Estimated by a model fitted to DFT

{"formula": "BeO", "case": "-2 state of the Cu_Be–V_Be complex, wurtzite", "xc": "ML-estimated HSE06", "migration energy [eV]": 1.93}
{"formula": "garnet Y3Al5O12", "case": "interstitial Mo atom with charge +2", "xc": "surrogate r2SCAN", "migration enthalpy [eV]": 1.2}
{"formula": "WSe2", "sg": "P63/mmc", "case": "interstitial Be carrying total charge 0, bulk 2H", "xc": "surrogate HSE06", "diffusion barrier [eV]": 1.08}
{"formula": "TiO2", "sg": "P42/mnm", "case": "Fe migration by the interstitial mechanism, rutile, charge +3", "xc": "ML-r2SCAN", "migration barrier [eV]": 1.3}
{"formula": "hexagonal La2O3", "case": "mobile interstitial Ag, q = +2", "xc": "ML-r2SCAN", "energy barrier for diffusion (excluding formation) [eV]": 1.11}
{"formula": "CdTe", "case": "interstitial W [0], zinc-blende", "xc": "estimated HSE06", "kinetic barrier to long-range diffusion [eV]": 1.01}
{"formula": "orthorhombic YF3", "case": "Ga_i carrying total charge -1", "xc": "ML-r2SCAN", "long-range migration barrier [eV]": 0.62}
{"formula": "β-Ga2O3", "case": "interstitial Re in charge state +2", "xc": "estimated r2SCAN", "long-range migration barrier [eV]": 1}
{"formula": "SiC", "sg": "F-43m", "case": "C-site In with an adjacent C vacancy carrying total charge 0, 3C", "xc": "ML-predicted r2SCAN", "migration barrier [eV]": 6.32}
{"formula": "polar orthorhombic HfO2", "case": "O-site P with an adjacent O vacancy in charge state -1", "xc": "ML-predicted HSE06", "activation energy for migration [eV]": 3.16}
{"formula": "GaP", "sg": "F-43m", "case": "Mo on interstitial sites with charge +3, zinc-blende", "xc": "ML-predicted r2SCAN", "migration barrier [eV]": 1.61}
{"formula": "tetragonal ZrO2", "case": "vacancy-mediated Te_O (V_O partner) [+2]", "xc": "ML-HSE06", "migration barrier [eV]": 2.43}
{"formula": "germanium", "case": "Ru_Ge + V_Ge complex carrying total charge -2", "xc": "ML-predicted r2SCAN", "migration enthalpy [eV]": 1.54}
{"formula": "LiTaO3", "sg": "R3c", "case": "Nb_int in the +2 charge state, rhombohedral", "xc": "ML-HSE06", "rate-limiting migration barrier [eV]": 2.25}
{"formula": "BN", "case": "vacancy-assisted Sr on B sites (with V_B) with charge -4, zinc-blende", "xc": "ML-estimated r2SCAN", "migration barrier [eV]": 3.74}
{"formula": "HfSiO4", "case": "Pt in interstitial configuration in the +1 charge state, zircon-type", "xc": "surrogate r2SCAN", "migration barrier [eV]": 0.84}